Estimates, from a fitted model

For each compound: ML-estimated energy of formation [eV per atom]; ML-estimated Debye temperature θ_D [K]; ML-estimated linear thermal expansivity [×10⁻⁶ K⁻¹]; ML-estimated average atomic volume [Å³]
Tm5Sc24 -0.12 287 10.3 25.9
K3TlO2 -1.19 201 25.8 23.2
Ga(HO)3 -1.48 524 17.3 8.03
KMnS2O6 -1.83 334 20.3 14.25
Nd0.8La0.2CoO2.985 -2.58 478 10.0 11.05
boron fluoride oxide (BOF) -2.82 388 25.4 11.22
KClF2O2 -1.07 206 52.0 16.98
CaZn2O3 -2.27 397 8.0 13.10
Cs3Li(MoO4)2 -2.25 205 30.2 20.5
Cu4.105Li12.315Si4 -0.23 466 22.6 14.55
Ce2N -1.14 255 10.3 22.2
Rh2TeO6 -1.04 491 5.7 10.85
Li2Ce 0.01 193 25.9 26.9
Na2PdF6 -2.23 304 28.5 12.99
Zn0.09Co2.91O4 -1.37 536 8.9 9.37
SbNO -0.48 232 11.7 17.89
ZrRh2 -0.68 330 9.3 16.00
YIn0.05Ag0.95 -0.31 243 15.5 23.6
P2S -0.21 237 18.5 23.5
IrGe3 (Im-3) -0.12 278 10.2 17.20
Y2GdRh11 -0.44 301 9.2 16.77
Sr6Ce5Al2In -0.24 172 18.0 37.8
Mn3Ge4Te2H4O19 -1.65 399 8.9 11.40
RbFe2Cl7 (Cmmm) -1.32 181 24.6 25.8
CaZn2O4 -1.99 426 10.8 12.34
La2Al7Ni2 -0.58 400 13.4 18.78
As0.95Pt0.05 -0.08 289 13.5 21.4
Cs2Al2SnO6 -2.62 334 10.9 16.48
Re3Si -0.16 318 7.0 13.90
Ag2TeSe3 (Cc) -0.10 142 17.5 25.2
CaCo6Ge6 -0.31 466 11.9 13.76
GaScO3 -3.11 614 8.0 10.99